Output of a DFT surrogate for possibly hypothetical materials

With ML-DFT (r2SCAN), we obtain for C$_{10}$H$_{12}$Br$_4$N$_2$Pb [C2/m] a r2SCAN band gap without spin-orbit coupling of 1.83 eV. Calculations on VBaNaO$_4$ [I4mm] with ML-r2SCAN shifted to the HSE06 gap yield a RI at 589 nm of 2.02. With ML-DFT (r2SCAN), we obtain for In$_5$Ti$_5$Ba$_2$ [Pmmm] a root mean square (RMS) electron velocity on the Fermi surface of 2.39 ×10⁵ m/s. With ML-r2SCAN+rVV10, we obtain for P-3m1 SnS2(0001) on Fdd2 Ba3P4(010) an interface dipole potential step ΔV of 2.40 eV. With ML-r2SCAN+rVV10 shifted to the HSE06 gap, we obtain for C$_9$H$_{10}$SO$_{12}$Tb [P$\bar{1}$] a direct optical absorption coefficient α at λ = 589 nm of 0.0 per μm. With ML-DFT (r2SCAN), we obtain for Fe$_4$TaZn$_5$ [P4/mmm] a d ln μ/d ln V of the magnetic moment μ of 0.80. With ML-DFT (r2SCAN), we obtain for BaRh2GaGe [I4mm] a ρ of 7.62 g/cm3. Calculations on ScAs2I2 [C2/m] with ML-r2SCAN shifted to the HSE06 gap + spin-orbit coupling yield a direct optical absorption coefficient α at λ = 589 nm of 13.1 per μm.